Surrogate-model predictions

Q: What does ML-predicted r2SCAN+rVV10 give for cubic LaMg(100) on top of orthorhombic ZrPtGe(001)?
A: The W_sep is 3.48 J m-2.

Task: estimate the ML-predicted r2SCAN+rVV10 result for the V-ended VB₂(0001) (aluminium diboride structure)–Be(0001) interface (remark: this method has passed no lab check, and failed one on pairs that react).
Answer: W_sep 4.8 J m-2

Task: estimate the ML-predicted r2SCAN+rVV10 result for Pm-3m LuMg(110) on Fm-3m Ag(111).
Answer: W_sep 2.43 J m-2

Task: estimate the ML-predicted r2SCAN+rVV10 result for tetragonal Mo₃B₂(100) on top of rhombohedral Sb(0001).
Answer: W_sep 2.5 J m-2